Surrogate-model predictions

According to ML-r²SCAN+rVV10, R-3m Bi4Se3(0001) on P6/mmm TaB2(10-11) has a separation work of 0.8 J m-2.
According to ML-r²SCAN+rVV10, cubic YAg(110) on cubic ZrB12(100) has a separation work of 3.4 J m-2.
According to ML-r²SCAN+rVV10, cubic Sr3SnO(110) on cubic BeS(110) (remark: this method failed a lab check: work of separation) has a separation work of 0.5 J m-2.
According to ML-r²SCAN+rVV10, cubic Mo(100) on tetragonal Hf3Si2(111) has a separation work of 4.7 J m-2.
According to ML-r²SCAN+rVV10, AgMg(110) on MgWO4(010) (wolframite structure) (remark: this method failed a lab check: a work of adhesion's change between two substrates) has an ideal work of separation (W_sep) of 0.7 J m-2.
According to ML-r²SCAN+rVV10, tetragonal Ti5Se4(100) on tetragonal MnF2(110) (remark: this method failed a lab check: work of separation) has a separation work of 0.7 J m-2.
At the ML-r²SCAN+rVV10 level, hexagonal Lu(0001) on rhombohedral Ge4As2Te7(0001) (remark: this method failed a lab check: work of separation) shows a separation work of 2 J m-2.
According to ML-r²SCAN+rVV10, cubic MgO(100) on tetragonal Cu2HgSiTe4(001) has a separation work of 0.5 J m-2.
According to ML-r²SCAN+rVV10, P63/mmc Zr(10-11) on Cmcm YGe(010) has a separation work of 2.9 J m-2.
At the ML-r²SCAN+rVV10 level, Pm-3n Nb3Ge(100) on Cmcm ScGe2(010) shows a separation work of 3.5 J m-2.
At the ML-r²SCAN+rVV10 level, Immm V3B4(001) on Fm-3m CoSi2(110) shows a separation work of 4.5 J m-2.
At the ML-r²SCAN+rVV10 level, NiSi2(111) covered by Ga(010) (remark: this method has passed no lab check, and failed one on pairs that react) shows an ideal work of separation (W_sep) of 2 J m-2.